Learned estimates of DFT results (not first-principles results):

[ML-DFT-r2SCAN] MgWRh2 in I4/mmm: interband ε2 at 0.5 eV = 42.3
[ML-r²SCAN+rVV10] La4Hf7Ag4Te2Se12 in No. 10: interband ε2 at 0.5 eV = 27.5
[ML-DFT-r2SCAN] LaMgCu2Zn in No. 119: interband ε2 at 0.5 eV = 88
[ML-DFT-r2SCAN] Mg14MnAl in No. 123: interband ε2 at 0.5 eV = 133
[ML-DFT-r2SCAN] Ba3In4Pb4 in No. 71: interband ε2 at 0.5 eV = 49
[ML-DFT-r2SCAN] Sr2CoPdC in No. 123: interband ε2 at 0.5 eV = 20.7
[ML-DFT-r2SCAN] BaNbGa in P4/nmm: interband ε2 at 0.5 eV = 27.3
[ML-DFT-r2SCAN] Na3Co3As2P in No. 187: interband ε2 at 0.5 eV = 18.4
[ML-DFT-r2SCAN] Pr2Ni12P7 in No. 174: interband ε2 at 0.5 eV = 82
[ML-DFT-r2SCAN] Li7Fe16Si4AgSe28 in No. 123: interband ε2 at 0.5 eV = 7.3
[ML-DFT-r2SCAN] ordered Ba0.5Ca0.5Si2 in No. 55: interband ε2 at 0.5 eV = 56
[ML-DFT-r2SCAN] PdPtAgSb in No. 216: interband ε2 at 0.5 eV = 58
[ML-DFT-r2SCAN] Sc6PdSb2 in No. 189: interband ε2 at 0.5 eV = 38.1
[ML-DFT-r2SCAN] Ta3Cu3Si2Ru4 in Cmmm: interband ε2 at 0.5 eV = 28.1
[ML-DFT-r2SCAN] Sc5Au2Si2 in No. 64: interband ε2 at 0.5 eV = 63
[ML-r²SCAN+rVV10] Ti4CuN2 in Pbam: interband ε2 at 0.5 eV = 52
[ML-DFT-r2SCAN] Ba2Zn4InGe3 in No. 115: interband ε2 at 0.5 eV = 40.0
[ML-DFT-r2SCAN] MgZnNiGePd5 in P63mc: interband ε2 at 0.5 eV = 82
[ML-DFT-r2SCAN] Zr6Cu23Sb in Fm-3m: interband ε2 at 0.5 eV = 98
[ML-DFT-r2SCAN] LaPdGe2 in P21/m: interband ε2 at 0.5 eV = 46
[ML-DFT-r2SCAN] Y7ScGe4As4 in No. 166: interband ε2 at 0.5 eV = 26.0
[ML-DFT-r2SCAN] Ba2Pd4Ga3Sn in No. 115: interband ε2 at 0.5 eV = 74
[ML-DFT-r2SCAN] Co3Hg6Os2Pd4Rh in P4/mmm: interband ε2 at 0.5 eV = 84
[ML-DFT-r2SCAN] Zr2Au3Ag in P63/mmc: interband ε2 at 0.5 eV = 71